Estimates, from a fitted model

Each compound, then its ML-estimated index of refraction
Mg0.035Ti0.035B0.2325Ga0.6975N is 2.29
CaZnBaF6 (No. 225) is 1.48
NaScH2RuS5 is 2.66
Rb2Sr2S3O12 is 1.56
La5As2O9Cl3 is 1.97
ordered MgSb0.5P1.5 is 3.02
Cs3LaF6 is 1.45
Yb2Mg2H4O7 is 1.80
K3Ta2.91Nb0.09Si2O13 is 1.89
KGd0.25Y0.75W2O8 is 2.01
Na6Se2IN8F is 1.74
Al6TeO12 is 1.77
cesium hexafluorostannate(IV) is 1.44
Tl2Cr2CoH12O14 is 1.88
Mn2PHO5 is 1.69
KNd0.92S2Sm0.08 is 2.23